Formula & Space group & Case & Method & Remark & Result \\
\hline
amorphous Zr38Al34Te23Co5 oxide & - & - & ML-r2SCAN with HSE06's shift & a learned potential made the glass; this method failed a lab check & estimated Tauc gap energy E$_{T}$ 4.24 eV \\
Ta5Si3 on c-BN(001) & - & - & ML-r2SCAN with HSE06 band edges & this method failed a lab check & Schottky barrier height for electrons 3.10 eV \\
WAl$_{6}$TaSc$_{2}$La$_{2}$ & P6$_{3}$/mmc, #194 & - & ML-DFT-r2SCAN & - & electrical resistivity at 300 K 72 μΩ-cm \\
K4SnHgSb2Se8 & P-43n & - & ML-r2SCAN+rVV10 & - & estimated E$_{g}$ 1.57 eV \\
InY$_{3}$Te$_{6}$ & Cmc2$_{1}$, #36 & - & ML-DFT-r2SCAN & - & E$_{f}$ -1.35 eV per atom \\
a-B$_{0.95}$Mg$_{0.05}$O$_{1.48}$ & - & - & ML-r2SCAN+rVV10 & a learned potential made the glass & density (d) 2.05 g/cm3 \\
a-Si$_{0.96}$Al$_{0.04}$O$_{1.98}$ & - & - & ML-DFT-r2SCAN & a learned potential made the glass & formation energy E$_{f}$ -2.92 eV per atom \\
cubic Co$_{2}$MnSi(110) on a skutterudite IrSb$_{3}$(110) substrate & - & - & ML-r2SCAN+rVV10 & this method failed a lab check & work per unit area to separate the interface into two free surfaces 2.48 J/m2 \\
Rh$_{6}$CrHf & P4/mmm, #123 & - & ML-DFT-r2SCAN & - & E$_{f}$ -0.44 eV per atom \\
film of hexagonal CdS(10$\bar{1}$0) on trigonal CaMg$_{2}$N$_{2}$(10$\bar{1}$1) & - & - & ML-r2SCAN+rVV10 with HSE06 band edges & - & valence band offset of CdS with respect to CaMg$_{2}$N$_{2}$ -1.05 eV \\
SrGeZrSnS$_{6}$ & P2$_{1}$/m, #11 & - & ML-DFT-HSE06 & - & estimated E$_{g}$ 1.40 eV \\
Y & I-43m & dilute Ga solute & ML-DFT-r2SCAN & - & solution energy relative to the elemental solute -1.03 eV \\
interface of ZnO with AlGaN (43.75% Al) grown on Al$_{0.6875}$Ga$_{0.3125}$N(0001) & - & - & ML-HSE06 with spin–orbit coupling & this method failed a lab check & conduction band offset of Al$_{0.4375}$Ga$_{0.5625}$N with respect to ZnO 0.94 eV \\
GdNi2Cu10 & Cmcm & (021) surface & ML-DFT-r2SCAN & - & surface energy 1.67 J/m2 \\
P63/mmc Ti2AlC(0001) on P63/mmc MoTe2(0001) & - & - & ML-r2SCAN+rVV10 with HSE06 band edges & this method failed a lab check & Schottky barrier height for electrons 0.41 eV \\
film of monoclinic BaBiO$_{3}$(111) on cubic BP(110) & - & - & ML-r2SCAN+rVV10 with HSE06 band edges & - & valence band offset of BaBiO$_{3}$ with respect to BP -0.09 eV \\
HgCd$_{4}$MgTe$_{4}$S$_{2}$ & P$\bar{4}$m2, #115 & - & ML-r2SCAN+rVV10 & - & modulus of elasticity in shear 14.0 GPa \\
Ba9Hf6In2Se2S22 & Cmc21 & - & ML-r2SCAN+rVV10 & - & modulus of elasticity in shear 27.7 GPa \\
CuSc$_{3}$La$_{2}$Te$_{6}$S$_{2}$ & Pca2$_{1}$, #29 & at 300 kelvin & ML-r2SCAN+rVV10 & - & lattice thermal conductivity κ$_{l}$ in the absence of isotopic disorder 1.36 W/mK \\
NbSr$_{2}$Na$_{3}$O$_{6}$ & Fddd, #70 & - & ML-PBE0 & - & electronic contribution to the dielectric constant 3.18 \\
Nb$_{2}$Ti$_{4}$Po & C2, #5 & - & ML-DFT-r2SCAN & - & E$_{f}$ -0.07 eV per atom \\
Fe & P6$_{3}$/mmc, #194 & dilute solid solution of bismuth & ML-DFT-r2SCAN & - & solution energy relative to the elemental solute 2.46 eV \\
Ca2Sc2O5 & Ima2 & (010) surface & ML-DFT-r2SCAN & - & surface energy 1.33 J/m2 \\
HfSrN$_{2}$ & I$\bar{4}$2d, #122 & migration of the N vacancy, ion charge: -3, path: the easiest & ML-r2SCAN on a learned potential's paths & - & activation energy for migration 1.48 eV \\